Nb(100)/monolayer GaS junction / ML-r2SCAN+rVV10 with HSE06 band edges (remark: this method failed a lab check) / n-SBH: 1.71 eV
Sc8Sn3BiSr4 (space group R-3m) / ML-r2SCAN+rVV10 / formation energy from the elements: -0.45 eV atom⁻¹
Na4GaAl2Ge3O12Cl (space group Cc), (11-1) surface / ML-r2SCAN / surface energy: 1.00 J m⁻²
c-BN(110) covered by TiSi / ML-r2SCAN with HSE06 band edges (remark: this method failed a lab check) / n-SBH: 3.19 eV
monoclinic La2Rh2Ga3 (001) surface (space group C2/m) / ML-r2SCAN / surface energy: 1.10 J m⁻²
glassy Sc0.71Al0.29O0.383N0.744 / ML-r2SCAN (remark: a learned potential made the glass) / ε(0): 20.4
P4/mmm TiAlN2(001) [rock salt (100)] on Pmc21 InGaN2(110) [wurtzite (10-10)] / ML-r2SCAN+rVV10 (remark: this method failed a lab check) / work of separation per unit area: 2.39 J m⁻²
SrLa2CoO6 (space group Cmmm) / ML-r2SCAN+U / B_0: 136 GPa
In0.125Ga0.875As0.125Sb0.875/In0.75Al0.0625Ga0.1875As on GaSb(001) / ML-HSE06 + SOC (remark: this method failed a lab check) / conduction band step from In0.125Ga0.875As0.125Sb0.875 to In0.75Al0.0625Ga0.1875As: -0.58 eV
melt-quenched amorphous Co73Al16P9Fe2 / ML-r2SCAN (remark: a learned potential made the glass) / formation energy per atom: -0.11 eV atom⁻¹
amorphous As17Sb7Se53Te23 / ML-r2SCAN+D3 (remark: a learned potential made the glass) / estimated energy gap excluding band tails: 1.23 eV
Ga0.1875Al0.8125P/AlSb0.0625As0.9375 heterostructure, strained to GaP (110) / ML-HSE06 + SOC (remark: this method failed a lab check) / conduction band step from Al0.8125Ga0.1875P to AlAs0.9375Sb0.0625: -0.23 eV